Source of all values: a machine-learned model estimating the named method's output, not calculations or measurements. Some random noise has been added.

According to ML-r2SCAN+rVV10, the relaxed film-substrate work of separation for the interface between CuPd(110) and YF3(001) (β-YF3 structure) containing 2.3 O atoms per square nanometre (remark: this method failed a lab check: a work of adhesion's change between two substrates) equals 0.7 J/m2.
Checked the ML-r2SCAN+rVV10 relaxed adhesion energy (work per area to split the interface, minimized over which surface keeps the impurity) for a film of Al(001) on Mo2C(110) (ζ-Fe2N structure) with an amount of C equivalent to 0.38 ML at the interface (remark: this method has passed no lab check, and failed one on pairs that react) and got 3.41 J/m2.
ML-r2SCAN predicts the relaxed adhesion energy (work per area to split the interface, minimized over which surface keeps the impurity) for the interface between Au(111) and Ti-ended PbTiO3(100) (tetragonal perovskite structure) containing 1.5 S atoms per square nanometre (remark: not checked against measurements) to be 0.3 J/m².
With the ML-r2SCAN functional, the relaxed separation energy per unit area for W(110)/V-ended V3Si(001) (A15 structure) with Ti at a dose of 8.0e14 cm^-2 between film and substrate (remark: not checked against measurements) works out to about 4.86 J/m2.
Our ML-r2SCAN estimate of the work of adhesion (energy per area to part the interface into relaxed surfaces, leaving the impurity where the energy is lower) for the Ni(111)/Ti-ended Ti3AlC2(0001) (312 MAX structure) junction incorporating an amount of N equivalent to 0.29 ML (remark: not checked against measurements) is about 3.5 J/m².
The entry for Cd(0001) deposited over 5.6 B atoms per square nanometre on HfO2(001) (tetragonal zirconia structure) (remark: not checked against measurements) records the ML-r2SCAN relaxed work of separation (cost per unit area of detaching the film, with the impurity on the more favourable face) as 0.44 J/m2.
The relaxed work of separation (impurity left on the energetically preferred surface) that ML-r2SCAN+rVV10 assigns to the Cu(111)-on-MgGa2O4(001) (spinel structure) interface carrying Ti impurities at 5.8e14 cm⁻² (remark: this method failed a lab check: a work of adhesion's change between two substrates) is about 2.38 J/m2.
In this work, the interfacial work of separation (both surfaces relaxed, impurity retained by the one that binds it more strongly) for In(101) bonded to C54-type TiSi2(010) with O at 0.44 monolayer coverage in between (remark: not checked against measurements) at the ML-r2SCAN level is 0.84 J/m².
[ML-r2SCAN+rVV10] The relaxed separation work for the interface between CuZn(110) and La2O3(0001) (A-type sesquioxide structure) containing a sheet density of 8.6e14 H atoms per cm² (remark: this method failed a lab check: a work of adhesion's change between two substrates) is about 0.8 J/m2.
